Surrogate-model predictions

* Fm-3m ZrB12(100) on Cmc21 K2Se3(010): ML-r2SCAN+rVV10 (remark: this method failed a lab check: work of separation) ideal work of separation 2.09 J/m^2